Estimates, from a fitted model

# ML-estimated bandgap [eV]; ML-estimated total thermal conductivity [W/(m K)]; ML-estimated Young's modulus [GPa]; ML-estimated melting temperature T_m [K]
Yb$_{2}$EuHgPd$_{3}$S$_{8}$ | 1.31 1.30 71 1344
Cr$_{6}$Se$_{8}$Rb | 0.86 1.35 68 1473
Cu$_{2}$GeSe$_{2.28}$O$_{0.72}$ | 1.22 1.00 60 970
GeS$_{0.1}$Te$_{0.9}$ (#62) | 0.67 1.15 49.9 825
NaNi$_{4}$B$_{3}$O$_{9}$ | 3.60 4.86 154 1644
Cs$_{2}$NbCoBSe$_{5}$ | 1.27 0.66 30.2 1103
PSe$_{4}$ | 1.84 1.67 20.9 518
beryllium ferrite | 2.02 9.9 220 1678